Surrogate-model predictions

## 4H-SiC (#186), tin–vacancy pair moving on the silicon sublattice, q=+1
ML-estimated HSE06 hybrid DFT results
migration barrier: 6.93 eV